Rough figures, taken from calculations and perturbed at random

approximate HSE06 predicts that C on Al's site next to Mg on Al's site in α-Al2O3 (remark: C_Al–Mg_Al(-6) can rearrange into a lower defect; C_Al–Mg_Al(-6) has rearranged away from the named sites; the host may rearrange around C_Al–Mg_Al(-6); some electrons of C_Al–Mg_Al(-6) may be the host's own; C_Al–Mg_Al(-6) may not be converged; the host may rearrange around C_Al(-3)) has a binding energy for C_Al(-3) + Mg_Al(-1) + 2 e⁻ → C_Al–Mg_Al(-6) of -0.23 eV.
approximate HSE06 gives the first-neighbour pair formed by the Ge-on-Ga substitution and the S-on-O substitution in β-Ga2O3 (remark: Ge_Ga–S_O(+5) may not be converged; the host may rearrange around Ge_Ga–S_O(+5); S_O(+4) may not be converged; the host may rearrange around S_O(+4)) a pair binding energy (Ge_Ga(+1) + S_O(+4) → Ge_Ga–S_O(+5)) of -1.03 eV.
approximate HSE06 gives S occupying one N site directly beside substitutional Li on the Al site in 2H-AlN a binding energy (positive if they attract) (Li_Al(-1) + S_N(+1) → Li_Al–S_N(0)) of 1.7 eV.
approximate HSE06 predicts that a single Zr atom replacing Hf immediately neighbouring an extra Cu atom between lattice sites in monoclinic HfO2 (P21/c) has a binding energy associated with Zr_Hf(0) + Cu_i(+3) → Zr_Hf–Cu_i(+3) of 0.2 eV.
approximate HSE06 gives C on O's site next to W on Hf's site in Hf0.5Zr0.5O2 in hafnia's polar orthorhombic form, with Hf and Zr in alternate (001) planes a neutral complex dissociation energy of 3.54 eV.
approximate HSE06 gives a complex of the Cd_Ga substitutional defect and one Mn atom in place of a host Ga atom at nearest-neighbour separation in wurtzite GaN a binding energy (positive if they attract) (between neutral defects) of 0.95 eV.
approximate HSE06 predicts that the B_C-F_C pair in 4H-SiC has a binding energy with pair and constituents neutral of 3.24 eV.
approximate HSE06 predicts that the Ge_Y-V_O pair in bixbyite Y2O3 has a binding energy (positive if they attract) (Ge_Y(+1) + v_O(+2) → Ge_Y–v_O(+3)) of 1.02 eV.
approximate HSE06 gives Au on Si's site next to Sb on Si's site in diamond cubic Si (Fd-3m) a binding energy (positive if they attract) (between neutral defects) of 0.75 eV.
approximate HSE06 predicts that the 1NN complex of the Hf_Zr substitutional defect with La occupying one Zr site in monoclinic ZrO2 (P21/c) (remark: the host may rearrange around La_Zr(+2)) has a binding energy (attraction positive) for Hf_Zr(0) + La_Zr(+2) → Hf_Zr–La_Zr(+2) of 0.41 eV.
approximate HSE06 predicts that an empty N lattice site immediately neighbouring S occupying one N site in cubic BN (remark: S_N–v_N can rearrange into a lower defect; v_N can rearrange into a lower defect) has a binding energy (attraction positive) for S_N(+1) + v_N(0) → S_N–v_N(+1) of 1.39 eV.
approximate HSE06 gives S on O's site next to interstitial O in α-quartz SiO2 (P3221) a binding energy of the 0 complex of 2.2 eV.
approximate HSE06 gives a nearest-neighbor pair of substitutional tungsten on the indium sublattice and gallium at a zinc site in crystalline InGaZnO4, with Ga and Zn ordered in rows (remark: Ga_Zn–W_In(+4) may not be converged; W_In(+3) may not be converged) a binding energy (positive if they attract) (Fermi level at mid-gap) of -0.77 eV.
approximate HSE06 gives C on Ge's site next to Si on Ge's site in diamond-cubic Ge a complex binding energy, C_Ge(0) + Si_Ge(0) → C_Ge–Si_Ge(0) of 0.36 eV.
approximate HSE06 gives C on N's site next to Si on N's site in β-Si3N4 (remark: the host may rearrange around C_N–Si_N(+4); C_N–Si_N(+4) may not be converged) a binding energy (positive if they attract) (C_N(+1) + Si_N(+2) + h⁺ → C_N–Si_N(+4)) of 0.82 eV.
approximate HSE06 gives the first-neighbour pair formed by the P_Te substitutional defect and substitutional As on the Te site in zinc-blende CdTe (F-43m) (remark: a lower state of As_Te–P_Te(+1) may be missing; the host may rearrange around P_Te(+1)) a stabilization energy of the pair in As_Te(0) + P_Te(+1) → As_Te–P_Te(+1) of 1.01 eV.
approximate HSE06 predicts that Na occupying one Ca site directly beside the F_i defect in CaF2 (Fm-3m) (remark: the host may rearrange around F_i(+1)) has a binding energy (positive if they attract) (Na_Ca(0) + F_i(+1) → Na_Ca–F_i(+1)) of 0.66 eV.
approximate HSE06 predicts that Se on As's site next to interstitial H in zinc-blende GaAs has a neutral binding energy of 1.88 eV.
approximate HSE06 gives N substituting for O and the Al-on-La substitution side by side in hexagonal La2O3 (P-3m1) (remark: the host may rearrange around N_O(+2)) a binding energy for Al_La(0) + N_O(+2) → Al_La–N_O(+2) of 0.71 eV.
approximate HSE06 gives a vacancy on the O site beside Hf on the Al site in rhombohedral LaAlO3 a defect-pair binding energy for Hf_Al(+1) + v_O(+2) → Hf_Al–v_O(+3) of -0.98 eV.
approximate HSE06 gives a complex of Al on the Mg site and Al at a Mg site in rock-salt MgO an energy lowering upon pairing, Al_Mg(+1) + Al_Mg(+1) → Al_Mg–Al_Mg(+2) of -0.48 eV.
approximate HSE06 predicts that Sn on C's site next to interstitial C in C (Fd-3m) (remark: Sn_C–C_i(+1) may not be converged) has a binding energy evaluated at the valence band's top of 2.21 eV.
approximate HSE06 predicts that the first-neighbour pair formed by the Zn_Cu substitutional defect and Zn substituting for Cu in cuprite Cu2O has an energy lowering upon pairing, Zn_Cu(+1) + Zn_Cu(+1) → Zn_Cu–Zn_Cu(+2) of -0.42 eV.
approximate HSE06 predicts that a nearest-neighbor pair of a hydrogen interstitial and zinc replacing a gallium atom in In0.5Ga0.5As, with In and Ga in alternate (001) planes (the real alloy is mostly random) has a stabilization energy of the pair in Zn_Ga(-1) + H_i(+1) → Zn_Ga–H_i(0) of 0.94 eV.